formula  symmetry  case  method  result
Ag2CdSiSeS3  #1  at 300 K  ML-r²SCAN  lattice thermal conductivity κl in the absence of isotopic disorder 0.50 W m⁻¹ K⁻¹
Ge11As7  #10  temperature: 300  ML-r²SCAN  average LTC at 300 K excluding isotope scattering, from r2SCAN Boltzmann transport calculations 12.7 W m⁻¹ K⁻¹
AgInSe2  I-42d  -  ML-r²SCAN  average LTC at 300 K excluding isotope scattering, from r2SCAN Boltzmann transport calculations 0.77 W m⁻¹ K⁻¹
Sr2YAlS5  #36  at 300 K  ML-r2SCAN+rVV10  lattice thermal conductivity κl in the absence of isotopic disorder 2.52 W m⁻¹ K⁻¹
ZnTeO4  #2  at 300 K  ML-r²SCAN  lattice thermal conductivity κl in the absence of isotopic disorder 4.3 W m⁻¹ K⁻¹
Tb3ONS2  #12  at 300 K  ML-r²SCAN  lattice thermal conductivity κl in the absence of isotopic disorder 6.9 W m⁻¹ K⁻¹
HgIn4As4S  #160  at 300 K  ML-r2SCAN+rVV10  lattice thermal conductivity κl in the absence of isotopic disorder 3.5 W m⁻¹ K⁻¹
LiCaAs  #189  -  ML-r2SCAN+rVV10  average LTC at 300 K excluding isotope scattering, from r2SCAN Boltzmann transport calculations 5.9 W m⁻¹ K⁻¹
InCrF4  R-3  at 300 K  ML-r2SCAN+U  lattice thermal conductivity κl in the absence of isotopic disorder 1.42 W m⁻¹ K⁻¹
K2GeO2S  #12  -  ML-r²SCAN  average LTC at 300 K excluding isotope scattering, from r2SCAN Boltzmann transport calculations 1.10 W m⁻¹ K⁻¹
Sr3SeO6  #92  at 300 K  ML-r²SCAN  lattice thermal conductivity κl in the absence of isotopic disorder 2.01 W m⁻¹ K⁻¹
Cs2PtSe16  #117  temperature: 300  ML-r2SCAN+rVV10  average LTC at 300 K excluding isotope scattering, from r2SCAN Boltzmann transport calculations 0.291 W m⁻¹ K⁻¹
PO2  #2  at 300 K  ML-r2SCAN+U  lattice thermal conductivity κl in the absence of isotopic disorder 4.0 W m⁻¹ K⁻¹
Te3Se3  #146  -  ML-r²SCAN  average LTC at 300 K excluding isotope scattering, from r2SCAN Boltzmann transport calculations 1.06 W m⁻¹ K⁻¹
LiBiBr4  #12  temperature: 300  ML-r2SCAN+rVV10  average LTC at 300 K excluding isotope scattering, from r2SCAN Boltzmann transport calculations 0.95 W m⁻¹ K⁻¹
Zn3SbBO3  #4  -  ML-r2SCAN+rVV10  average LTC at 300 K excluding isotope scattering, from r2SCAN Boltzmann transport calculations 3.3 W m⁻¹ K⁻¹
ZnAl4As4Te  #160  at 300 K  ML-r²SCAN  lattice thermal conductivity κl in the absence of isotopic disorder 24.3 W m⁻¹ K⁻¹
Ag2ZnGeS4  #82  at 300 K  ML-r²SCAN  lattice thermal conductivity κl in the absence of isotopic disorder 0.70 W m⁻¹ K⁻¹
Be2Si3O8  #14  temperature: 300  ML-r²SCAN  average LTC at 300 K excluding isotope scattering, from r2SCAN Boltzmann transport calculations 14.3 W m⁻¹ K⁻¹
Ca2HoNbO6  #14  at 300 K  ML-r²SCAN  lattice thermal conductivity κl in the absence of isotopic disorder 2.89 W m⁻¹ K⁻¹
ordered Mg0.5Zn0.25Cd0.25S  #156  at 300 K  ML-r²SCAN  lattice thermal conductivity κl in the absence of isotopic disorder 11.2 W m⁻¹ K⁻¹
BaCa2O6  #162  -  ML-r²SCAN  average LTC at 300 K excluding isotope scattering, from r2SCAN Boltzmann transport calculations 3.6 W m⁻¹ K⁻¹
NaZn2BS4  #62  -  ML-r2SCAN+rVV10  average LTC at 300 K excluding isotope scattering, from r2SCAN Boltzmann transport calculations 1.79 W m⁻¹ K⁻¹
Ba6N3HBr2  #164  -  ML-r²SCAN  average LTC at 300 K excluding isotope scattering, from r2SCAN Boltzmann transport calculations 1.15 W m⁻¹ K⁻¹